Formula & Symmetry & System & Method & Result \\
\hline
orthorhombic VAlFe$_2$O$_6$ & Pna2$_1$, No. 33 & T = 300 K & ML-r2SCAN+U & isotopically pure lattice thermal conductivity 5.9 W/(m K) \\
orthorhombic Sn$_8$KCs$_{15}$Br$_{12}$Cl$_{36}$ & Pmm2, No. 25 & temperature: 300 & ML-r2SCAN & mean lattice thermal conductivity with one isotope of each element at 300 K by the Boltzmann equation in r2SCAN 0.292 W/(m K) \\
monoclinic GeNb$_2$AsS$_{10}$ & Pc, No. 7 & T = 300 K & ML-r2SCAN & isotopically pure lattice thermal conductivity 1.62 W/(m K) \\
rhombohedral Na$_3$ZnS$_8$ & R-3, No. 148 & temperature: 300 & ML-r2SCAN & mean lattice thermal conductivity with one isotope of each element at 300 K by the Boltzmann equation in r2SCAN 0.83 W/(m K) \\
monoclinic Sr$_2$TlSbO$_6$ & P2$_1$/c, No. 14 & T = 300 K & ML-r2SCAN & isotopically pure lattice thermal conductivity 2.38 W/(m K) \\
monoclinic Mg$_3$Sr$_2$H$_{10}$ & C2/m, No. 12 & T = 300 K & ML-r2SCAN & isotopically pure lattice thermal conductivity 4.4 W/(m K) \\
Cu6HfTaS7I & R3m & temperature: 300 & ML-r2SCAN+rVV10 & mean lattice thermal conductivity with one isotope of each element at 300 K by the Boltzmann equation in r2SCAN 1.66 W/(m K) \\
monoclinic Ac$_2$O$_4$ & C2/m, No. 12 & T = 300 K & ML-r2SCAN & isotopically pure lattice thermal conductivity 8.3 W/(m K) \\
tetragonal MgTlLiF$_6$ & P4$_2$nm, No. 102 & T = 300 K & ML-r2SCAN & isotopically pure lattice thermal conductivity 2.37 W/(m K) \\
Na₄OIBr & I4mm, tetragonal & at 300 K & ML-r2SCAN & isotopically pure lattice thermal conductivity 1.23 W/(m K) \\
HfFeIrGa & F-43m & at 300 K & ML-r2SCAN & isotopically pure lattice thermal conductivity 11.6 W/(m K) \\
monoclinic InCs$_3$Se$_3$ & P2$_1$/c, No. 14 & T = 300 K & ML-r2SCAN+rVV10 & isotopically pure lattice thermal conductivity 0.271 W/(m K) \\
triclinic CoCr$_6$Br$_{10}$ & P-1, No. 2 & T = 300 K & ML-r2SCAN+rVV10 & isotopically pure lattice thermal conductivity 1.07 W/(m K) \\
tetragonal Ga$_2$MgGeP$_4$ & I-4, No. 82 & temperature: 300 & ML-r2SCAN & mean lattice thermal conductivity with one isotope of each element at 300 K by the Boltzmann equation in r2SCAN 34 W/(m K) \\
cubic Hf$_3$GeO$_8$ & P-43m, No. 215 & T = 300 K & ML-r2SCAN & isotopically pure lattice thermal conductivity 7.3 W/(m K) \\
hexagonal Ca$_3$Ge$_4$ & P6$_3$/m, No. 176 & T = 300 K & ML-r2SCAN & isotopically pure lattice thermal conductivity 2.04 W/(m K) \\